Machine-learning estimates for possibly hypothetical materials (not first-principles results):

Ga3Tl3Y8Se4S4 (space group P-43m) by ML-r2SCAN meta-GGA => Drude plasma frequency 1.8 eV
SnIn2Ag6 (space group P-1) by ML-r2SCAN meta-GGA => Drude plasma frequency 6.3 eV
Rh5Ru3Cu6Ga4Sc12 (space group P4/mmm) by ML-r2SCAN meta-GGA => Drude plasma frequency 3.0 eV
Mn2Pt2Cu3Ge4 (space group Immm) by ML-r2SCAN meta-GGA => Drude plasma frequency 3.2 eV
Ta2Si3As (space group P4/nmm) by ML-r2SCAN meta-GGA => Drude plasma frequency 3.4 eV
Ba3NiScSiO4 (space group P4/nmm) by ML-r2SCAN+rVV10, from the Fermi surface => direction-averaged plasma frequency 2.3 eV
SnSc4Ge2 (space group I-42d) by ML-r2SCAN meta-GGA => Drude plasma frequency 0.8 eV
InRu3Hf2 (space group P4/mmm) by ML-r2SCAN meta-GGA => Drude plasma frequency 4.5 eV
W2Y5AlB2 (space group P4/mbm) by ML-r2SCAN meta-GGA => Drude plasma frequency 2.4 eV
Al2Zn15Y2 (space group R-3m) by ML-r2SCAN meta-GGA => Drude plasma frequency 4.3 eV
Au2ScSrGe2 (space group P-6m2) by ML-r2SCAN meta-GGA => Drude plasma frequency 3.4 eV
LaRu4Al8 (space group I4/mmm) by ML-r2SCAN meta-GGA => Drude plasma frequency 3.8 eV
In3Fe2Zr3 (space group P-62m) by ML-r2SCAN meta-GGA => Drude plasma frequency 3.1 eV
Ti5Ra2 (space group C2/m) by ML-r2SCAN meta-GGA => Drude plasma frequency 1.8 eV
LaCaSi2 (space group Amm2) by ML-r2SCAN meta-GGA => Drude plasma frequency 2.5 eV
TiSc2Zr2S8 (space group P63mc) by ML-r2SCAN meta-GGA => Drude plasma frequency 0.9 eV
CaRhCu (space group Imma) by ML-r2SCAN meta-GGA => Drude plasma frequency 4.0 eV
Sn2In3Nd2 (space group C2/m) by ML-r2SCAN meta-GGA => Drude plasma frequency 4.0 eV
In2Co6C (space group P4/mmm) by ML-r2SCAN meta-GGA => Drude plasma frequency 2.7 eV
Pd2FeS3 (space group P-3m1) by ML-r2SCAN meta-GGA => Drude plasma frequency 2.3 eV
Si3MgSn2 (space group Cmmm) by ML-r2SCAN meta-GGA => Drude plasma frequency 5.9 eV
Ga3Ti (space group R-3m) by ML-r2SCAN meta-GGA => Drude plasma frequency 4.3 eV
Pd6GeSi2 (space group P-62m) by ML-r2SCAN meta-GGA => Drude plasma frequency 4.6 eV
Mo21In7Tl3Pr5 (space group P4mm) by ML-r2SCAN meta-GGA => Drude plasma frequency 2.6 eV